Machine-learning estimates, not calculations

monoclinic HfO2, Mg_Hf-Ni_i complex
functional: ML-estimated HSE06
remark: shallow levels aren't counted
thermodynamic charge transition level (+2/+1) from the valence band: 0.21 eV